Estimates, from a fitted model

# ML-estimated band gap [electron volts]; ML-estimated Debye temperature [K]; ML-estimated bulk modulus [gigapascals]; ML-estimated dielectric constant; ML-estimated melting point [kelvins]
Rb5IO6: 3.0, 227, 38.8, 8.4, 1000
PrReO3: 0.35, 388, 175, 19.7, 2000
BeSiAs2 (space group I-42d): 1.7, 456, 87, 10.6, 1700
Ca1.9Ba0.1CuO2Cl2: 2.1, 344, 62, 9.0, 1400
Na2ZnSn3S8: 2.4, 228, 31.5, 10.5, 950
Ti2SnI3H5O (space group Pm-3m): 1.6, 172, 17.9, 10.2, 710
Li0.2Ag0.8GaSe2 (space group I-42d): 1.9, 206, 49.7, 9.7, 1100
Ti2Ga2O7: 3.7, 548, 142, 16.3, 1600